Estimates from a network trained on simulations for real and hypothetical materials.

With ML-r2SCAN, we obtain for the (010) facet of BiNiO(NbO4) (P-1) a surface energy of 0.7 J/m^2.
With ML-r2SCAN, we obtain for the (10-11) facet of BaBeGeO4 (P3) (from the bulk band edges) an ionisation energy of 6.1 eV.